# Values estimated by a neural network for real and hypothetical materials

Q: What does ML-r²SCAN+rVV10 with HSE06 band edges give for the ZrGe(110) [Pnma]/ScAuSn(110) [F-43m] contact (remark: this method failed a lab check)?
A: The electron barrier height is 0.26 eV.

Task: estimate the ML-r²SCAN+rVV10 with HSE06 band edges result for the NbIr(110) [Pm-3m]/Cu3TaSe4(110) [P-43m] contact (remark: this method failed a lab check).
Answer: electron barrier height 0.98 eV

Task: estimate the ML-r²SCAN+rVV10 with HSE06 band edges result for the Sb2Te(0001) [P-3m1]/Ca3SnO(100) [Pm-3m] contact (remark: this method failed a lab check).
Answer: electron barrier height 0.76 eV

Task: estimate the ML-r²SCAN+rVV10 with HSE06 band edges result for the NbSe3(001) [P2_1/m]/SiC2N4(100) [Pn-3m] contact (remark: this method failed a lab check).
Answer: electron barrier height 3.27 eV

Task: estimate the ML-r²SCAN+rVV10 with HSE06 band edges result for P63/mmc Sr(0001) on P-6m2 InSe(0001) (remark: this method failed a lab check).
Answer: electron barrier height 0.57 eV

Task: estimate the ML-r²SCAN+rVV10 with HSE06 band edges result for the W2C(101) [Pbcn]/CaMg2Bi2(0001) [P-3m1] contact (remark: this method failed a lab check).
Answer: electron barrier height 0.46 eV

Task: estimate the ML-r²SCAN+rVV10 with HSE06 band edges result for the NdZn(110) [Pm-3m]/Sr2Ta2O7(010) [Cmcm] contact, coincidence cell 2 (remark: this method failed a lab check; 4f levels left out).
Answer: electron barrier height -0.08 eV

Task: estimate the ML-r²SCAN+rVV10 with HSE06 band edges result for the HfC(100) [Fm-3m]/CaZrO3(001) [Pnma] contact, coincidence cell 2 (remark: this method failed a lab check).
Answer: electron barrier height 2.01 eV

Task: estimate the ML-r²SCAN+rVV10 with HSE06 band edges result for Fm-3m Al(111) on Ia-3 Ho2O3(110) (remark: this method failed a lab check; 4f levels left out).
Answer: electron barrier height 1.21 eV

Q: What does ML-r²SCAN+rVV10 with HSE06 band edges give for Cmce Ga(111) on P63/mmc BN(0001) (remark: this method failed a lab check)?
A: The electron barrier height is 2.72 eV.

Task: estimate the ML-r²SCAN+rVV10 with HSE06 band edges result for the ThNi2(10-10) [P6/mmm]/Bi2MgO6(100) [P4_2/mnm] contact (remark: this method failed a lab check).
Answer: electron barrier height -1.06 eV

Q: What does ML-r²SCAN+rVV10 with HSE06 band edges give for the LaB6(111) [Pm-3m]/ZrS2(0001) [P-3m1] contact (remark: this method failed a lab check)?
A: The electron barrier height is 0.21 eV.